Estimates from a network trained on simulations.

formula  symmetry  system  method  direction-averaged surface stress (tensile positive) [N/m]
SrCsS2  P21/c  (102) surface  ML-r²SCAN  0.34
CuSb2Se4  I-4  (100) surface  ML-r²SCAN+rVV10  0.29
KMoS₂  P6̄m2, #187  (0001) facet  ML-r²SCAN  0.49
Cs₂KRb₃Li₆O₆  P1̄, #2  (010) facet  ML-r²SCAN+rVV10  0.47
C14H8AuFeN7  C2/m  (110) surface  ML-r²SCAN+rVV10  0.10
Sn₆GaGe₂  Immm, #71  (011) facet  ML-r²SCAN  0.51
Ga₁₅Te₂P₉S₃O₄  Cmce, #64  (101) facet  ML-r²SCAN  0.76
Ni₂AgSe  Cmcm, #63  (010) facet  ML-r²SCAN  1.19
Ra₃Al₃N₅  P1, #1  (12̄1) facet  ML-r²SCAN  1.16
NbRu₃  Pm3̄m, #221  (100) facet  ML-r²SCAN  2.21
Ta₃Cr₂Ga  P4/mmm, #123  (101) facet  ML-r²SCAN  2.99
BaV4O10  P-1  (010) surface  ML-r²SCAN+U  0.52